Surrogate-model predictions for known or invented materials (not calculations):

Calculations on Li₄Ca₄V₂Mo₂O₁₇ (No. 19) with ML-r²SCAN yield a me* of 18.4 m₀.